Machine-learning estimates for possibly hypothetical materials (not simulated directly).

Within ML-r²SCAN+rVV10, the NbN(100)/1L arsenene contact is found to have an unrelaxed work of separation W_sep of 1.4 J/m2.
Within ML-r²SCAN+rVV10, CuIn₂PSe₂ (space group I-4m2) (remark: without LO-TO splitting) is found to have a highest-frequency Γ mode without LO–TO splitting of 316 1/cm.